Surrogate-model predictions

{"compound": "SiC", "space_group": "P63mc", "system": "As_i [-1], 4H", "method": "surrogate HSE06", "rate-limiting migration barrier [eV]": 1.92}
{"compound": "α-quartz SiO2", "system": "substitutional N on the O sublattice diffusing with a O vacancy carrying total charge +3", "method": "ML-predicted HSE06", "rate-limiting migration barrier [eV]": 3.44}
{"compound": "β-Si3N4", "space_group": "P63/m", "system": "complex of a Mn interstitial and interstitial Na", "method": "ML-predicted HSE06", "binding energy (positive if they attract) (between neutral defects) [eV]": 1.58}
{"compound": "zinc-blende GaP", "space_group": "F-43m", "system": "complex of an Ag_Ga substitution and Zn on the Ga site", "method": "surrogate HSE06", "remark": "shallow levels aren't counted", "transition level for -1/-2 relative to the VBM [eV]": 0.6}
{"compound": "TiC", "space_group": "Fm-3m", "system": "Zr(C) diffusing via V(C), rock-salt", "method": "estimated r2SCAN", "migration barrier [eV]": 4.97}
{"compound": "wurtzite ZnO", "system": "one N atom in place of a host O atom adjacent to the Ni interstitial", "method": "ML-predicted HSE06", "charge-conserving binding energy for N_O(0) + Ni_i(+2) → N_O–Ni_i(+2) [eV]": 0.49}
{"compound": "hafnon, HfSiO4", "system": "one Na atom in place of a host Hf atom paired with a vacancy left by a missing Si atom at nearest-neighbour distance", "method": "surrogate HSE06", "binding energy (positive if they attract) (Na_Hf(-1) + v_Si(0) → Na_Hf–v_Si(-1)) [eV]": 1.52}
{"compound": "bulk hexagonal BN", "system": "complex of one As atom in place of a host B atom and the Se-on-N substitution at nearest-neighbour separation", "method": "surrogate HSE06", "fixed-charge binding energy (q = -1) [eV]": 3.33}
{"compound": "zinc-blende InP", "system": "Ge on In's site next to interstitial Cr", "method": "surrogate HSE06", "charge-conserving binding energy for Ge_In(+1) + Cr_i(0) → Ge_In–Cr_i(+1) [eV]": 0.19}
{"compound": "germanium", "system": "nearest-neighbor pair of a Li interstitial and O in place of one Ge atom", "method": "ML-predicted HSE06", "complex binding energy with E_F at the valence band's top [eV]": 0.31}
{"compound": "monoclinic HfO2", "system": "V_O vacancy next to a N atom at an interstitial site", "method": "ML-estimated HSE06", "binding energy of the complex formed via v_O(+2) + N_i(-3) → v_O–N_i(-1) [eV]": 3.81}
{"compound": "cuprite Cu2O", "system": "I on O's site next to N on O's site", "method": "estimated HSE06", "remark": "shallow levels aren't counted", "+1/0 level relative to the VBM [eV]": 0.38}
{"compound": "diamond cubic Si", "space_group": "Fd3̄m", "system": "complex of substitutional vanadium and substitutional Zn", "method": "ML-HSE", "binding energy Eb for vanadium_Si[+1] + Zn_Si[0] → (vanadium_Si–Zn_Si)[+1] (positive means attraction) [eV]": 1.01}
{"compound": "rutile SnO2", "system": "0 state of the S_O-V_O pair", "method": "estimated r2SCAN", "long-range migration barrier [eV]": 2.99}
{"compound": "bixbyite Y2O3", "system": "complex of Hf at an Y site and an extra, interstitial K atom", "method": "ML-predicted HSE06", "remark": "shallow levels aren't counted", "transition level above valence band (+1/0) [eV]": 5.05}
{"compound": "zinc-blende GaAs", "space_group": "F-43m", "system": "Cu-on-Ga substitution in the first coordination shell of Ta at a site normally held by Ga", "method": "estimated HSE06", "binding energy (Fermi level at mid-gap) [eV]": 1.1}